Estimates for ideal, clean interfaces

* MnIr(112)/NbP(103) stack: ML-estimated r2SCAN+rVV10 work of separation 3.4 J/m²